Machine-learning estimates, not calculations

estimated HSE06 run on α-quartz germanium oxide (P3121), pair made of an interstitial Na atom and Ba on the Ge site finished: binding energy (positive if they attract) (Fermi level at the conduction band's bottom) = 1.18 eV
ML-predicted HSE06 run on wurtzite AlN (P63mc), Zn on Al's site next to Zn on Al's site finished: binding energy (positive if they attract) (between neutral defects) = 0.17 eV
ML-HSE06 run on α-aluminium oxide, pair made of Fe on the Al site and C on the Al site finished: binding energy (positive if they attract) (C_Al(-3) + Fe_Al(-2) → C_Al–Fe_Al(-5)) = 0.77 eV
ML-estimated HSE06 run on elemental silicon (Si), pair made of an interstitial Na atom and a substitutional As dopant (remark: shallow levels aren't counted) finished: transition level above valence band (+2/0) = 0.87 eV
ML-r2SCAN run on bixbyite scandium(III) oxide, Pd_i migration, q=+2 finished: migration barrier = 1.85 eV
ML-predicted HSE06 run on hafnium zirconate (HfZrO4) (Pc), pair made of S on the O site and N on the O site, ordered mixed crystal finished: binding energy (positive if they attract) (between neutral defects) = 0.42 eV
ML-estimated r2SCAN run on magnesium monoxide (MgO), vacancy-assisted diffusion of substitutional Cl on O sites, q=+3 finished: migration barrier = 2.23 eV
surrogate r2SCAN run on WSe2 (P63/mmc), S migration by the interstitial mechanism, bulk 2H, charge -2 finished: migration barrier = 1.48 eV
ML-r2SCAN run on HfO2 (P21/c), As migration by the vacancy mechanism, monoclinic, on O's site, paired with a vacancy of O, charge +1 finished: migration barrier = 2.76 eV
estimated r2SCAN run on β-gallia, Re_i migration, q=+3 finished: migration barrier = 1.3 eV
estimated HSE06 run on gallium mononitride (GaN), pair made of Te on the N site and C on the N site (remark: shallow levels aren't counted) finished: transition level above valence band (+2/+1) = 0.68 eV
ML-estimated HSE06 run on InGaZnO4 (P2/m), Lu on Ga's site next to P on O's site, an ordered alloy finished: binding energy (positive if they attract) (Lu_Ga(0) + P_O(0) → Lu_Ga–P_O(0)) = -0.01 eV
ML-estimated HSE06 run on β-Si3N4 (P63/m), Mg on Si's site next to Ta on Si's site finished: binding energy (positive if they attract) (between neutral defects) = 4.18 eV
ML-predicted r2SCAN run on zircon-type hafnium(IV) silicate, Ti_i migration, q=+3 finished: migration barrier = 0.64 eV
ML-estimated r2SCAN run on cadmium(II) telluride (CdTe), Mo_i migration, q=+3 finished: migration barrier = 1.15 eV
ML-estimated HSE06 run on zinc-blende InP (F-43m), Ga on P's site next to Hf on In's site finished: binding energy (positive if they attract) (between neutral defects) = 1.14 eV
estimated HSE06 run on CuAu-type InGaAs2, pair made of the In self-interstitial and Al on the In site, ordered mixed crystal (remark: shallow levels aren't counted) finished: transition level above valence band (+3/+1) = 0.19 eV
ML-predicted HSE06 run on α-quartz silicon(IV) oxide (P3221), pair made of an interstitial Na atom and Sb on the Si site finished: binding energy (positive if they attract) (Fermi level at the valence band's top) = -1.1 eV
estimated HSE06 run on bromellite (beryllium monoxide), pair made of Y on the Be site and Ta on the Be site (remark: shallow levels aren't counted) finished: transition level above valence band (+2/+1) = 6.32 eV
estimated HSE06 run on C (Fd-3m), interstitial Fe next to interstitial K finished: binding energy (positive if they attract) (Fe_i(0) + K_i(+1) → Fe_i–K_i(+1)) = 0.67 eV
estimated HSE06 run on bixbyite indium sesquioxide, pair made of an interstitial Cr atom and Na on the In site finished: binding energy (positive if they attract) (Fermi level at mid-gap) = 3.37 eV
surrogate r2SCAN run on gallium monoarsenide (GaAs), Sr_i migration, q=+2 finished: migration barrier = 1.52 eV
ML-HSE06 run on monoclinic ZrO2 (P21/c), interstitial N next to interstitial Na (remark: shallow levels aren't counted) finished: transition level above valence band (+3/+2) = 1.83 eV
surrogate HSE06 run on diamond-cubic Ge (Fd-3m), interstitial F next to interstitial K finished: binding energy (positive if they attract) (between neutral defects) = 1.33 eV
surrogate HSE06 run on gallium monophosphide (GaP), pair made of Y on the Ga site and Be on the Ga site finished: binding energy (positive if they attract) (Be_Ga(-1) + Y_Ga(0) → Be_Ga–Y_Ga(-1)) = 0.15 eV
ML-predicted r2SCAN run on 3C-carborundum, As_i migration, q=+2 finished: migration barrier = 2.54 eV
surrogate HSE06 run on hexagonal lanthanum(III) oxide, pair made of the O self-interstitial and an interstitial K atom finished: binding energy (positive if they attract) (K_i(+1) + O_i(0) → K_i–O_i(+1)) = 0.13 eV
ML-predicted r2SCAN run on rutile titanium(IV) oxide, vacancy-assisted diffusion of substitutional Se on O sites, q=0 finished: migration barrier = 2.78 eV
estimated r2SCAN run on gallium(III) antimonide (GaSb), Si_i migration, q=+2 finished: migration barrier = 0.91 eV
ML-estimated HSE06 run on 2H-MoS2 (P63/mmc), Cl on S's site next to interstitial Cu finished: binding energy (positive if they attract) (between neutral defects) = 0.46 eV
ML-predicted HSE06 run on tetragonal strontium titanium oxide (I4/mcm), pair made of Mg on the Sr site and Ca on the Ti site (remark: shallow levels aren't counted) finished: transition level above valence band (0/-2) = 0.96 eV
ML-HSE06 run on alpha-tin(II) oxide (P4/nmm), pair made of an interstitial N atom and an interstitial F atom finished: binding energy (positive if they attract) (between neutral defects) = 1.23 eV